Crystal	Space group	Theory	Result
monoclinic Bi₂Sr₃P₄	#15	ML-DFT-HSE06	electronic contribution to the dielectric constant 10
orthorhombic Cu₂O	#71	ML-r²SCANh	electronic contribution to the dielectric constant 6.7
tetragonal MgGeN₂	#92	ML-DFT-r2SCAN	electronic contribution to the dielectric constant 4.5
Fe7(HPO4)4(PO4)2	P-1	ML-r²SCAN+U+rVV10 and HSE06	electronic contribution to the dielectric constant 2.9
Cs4Li6SnTe2Se5	P4mm	ML-DFT-r2SCAN	high-frequency dielectric constant ε_∞ (r2SCAN) 4.3
triclinic ZnH₃O₇	#2	ML-DFT-HSE06	electronic contribution to the dielectric constant 2.6
BaSrCoF7	C2/c	ML-DFT-r2SCAN	electronic contribution to the dielectric constant 2.6
monoclinic ZrFe₂SeO₈	#9	ML-DFT-HSE06	electronic contribution to the dielectric constant 4.8
monoclinic BiAlB₁₆As₂O₃₀	#15	ML-HSE06, on the structure from r²SCAN+U	electronic contribution to the dielectric constant 2.7
monoclinic Mn₅Mg₄Te₃O₁₈	#15	ML-r²SCAN+U and HSE06	electronic contribution to the dielectric constant 3.5
MgCo8Ni3O16	P212121	ML-r²SCAN+U and HSE06	electronic contribution to the dielectric constant 5.4
monoclinic TmSr₂SbO₆	#15	ML-r²SCANh	electronic contribution to the dielectric constant 3.6